Rough figures, taken from calculations and perturbed at random

| Compound | Space group | System | Functional | Result |
|---|---|---|---|---|
| 4H-carborundum | - | nearest-neighbor F_C–Sc_Si pair | approximate DFT-HSE06 | binding energy (F_C⁰ + Sc_Si⁻¹ ⇌ (F_C-Sc_Si)⁻¹, energy released on pairing) 2.09 eV |
| monoclinic HfO2 | P21/c | Mg on Hf's site next to interstitial Cu | approximate DFT-HSE06 | binding energy (Mg_Hf⁻² + Cu_i⁺¹ ⇌ (Mg_Hf-Cu_i)⁻¹, energy released on pairing) 1.62 eV |
| corundum aluminium oxide | - | C diffusing interstitially, q=-2 | approximate DFT-r2SCAN | Em (3D) 2.13 eV |
| wurtzite gallium mononitride | - | Ni diffusing interstitially, q=+2, unpaired electrons: 2 | approximate DFT-r2SCAN | energy barrier for migration within the (0 0 1) plane 1.57 eV |